Formula	Functional	Remark	Result
cubic Gd₃Ga₅O₁₂(110)/cubic AlAs(100), coincidence cell 2	ML-r²SCAN+rVV10	this method failed a lab check	ideal work of separation 2.08 J m⁻²
melt-quenched amorphous B₂₅C₁₇Co₄₈Fe₁₀	ML-DFT-r2SCAN	a learned potential made the glass	density (d) 7.47 g/cm^3